Learned estimates of DFT results for known or invented materials.

ML-r2SCAN+U run on BeV3O13P3 in #4 finished: m_h = 10.9 m_e
ML-r²SCAN run on scandium molybdate in #60 finished: m_h = 8.9 m_e
ML-r²SCAN run on K2Cu(SeO4)2·4H2O in P21/c finished: m_h = 28.4 m_e
ML-r2SCAN+rVV10 run on C19H17BrS2 in #151 finished: m_h = 8.9 m_e
ML-r²SCAN run on GaCuPSe3 in #11 finished: m_h = 0.90 m_e
ML-r²SCAN run on Rb3Ba2AmO6 in C2/m finished: m_h = 6.4 m_e
ML-r2SCAN+rVV10 run on AmF5 in #87 finished: m_h = 11.9 m_e
ML-r²SCAN run on Ir2Eu3H12 in #164 finished: m_h = 26.9 m_e
ML-r²SCAN run on NpK2Ge3O9 in #176 finished: m_h = 28.6 m_e
ML-r²SCAN run on La6Mn2InSbS14 in P-1 finished: m_h = 5.4 m_e
ML-r2SCAN+rVV10 run on Y2SeS2 in #164 finished: m_h = 0.68 m_e
ML-r²SCAN run on CdLi2SiSe4 in #31 finished: m_h = 1.22 m_e
ML-r2SCAN+rVV10 run on GdLiCs2I6 in #225 finished: m_h = 1.08 m_e
ML-r²SCAN run on BiTeO4H in #12 finished: m_h = 1.90 m_e
ML-r2SCAN+rVV10 run on N12H36Br3CrO6S6 in R-3 finished: m_h = 16.4 m_e
ML-r²SCAN run on Ir2CaSrF12 in #1 finished: m_h = 28.4 m_e